Output of a DFT surrogate for real and hypothetical materials (not first-principles results):

Formula & Space group & Case & Method & Remark & Result \\
\hline
rhodium(100)/1L tin monoxide & - & - & ML-r2SCAN+rVV10 with HSE06 band edges & this method failed a lab check & electron barrier 2.08 eV \\
KB9O14 & P21/c & - & ML-r2SCAN & - & formation energy -2.59 eV per atom \\
Ni4Co5In6CrB4 & P-3m1, No. 164 & (10-10) surface & ML-r2SCAN & - & surface energy 1.45 J/m² \\
AlGaSe3 & I41/amd, No. 141 & - & ML-HSE06 & - & electronic permittivity 6.25 \\
Cr14WO24 & P-1 & - & ML-r2SCAN+U & - & hole mass 10.5 m_e \\
stack of two Nb2AgS4 monolayers & - & - & ML-r2SCAN+rVV10 & this method failed a lab check & work of separation 0.406 J/m² \\
YScGa4 & F-43m & (100) surface & ML-r2SCAN & - & surface energy 1.18 J/m² \\
Rh2GaV3Zr & P21, No. 4 & - & ML-HSE06 & - & predicted band gap 0.00 eV \\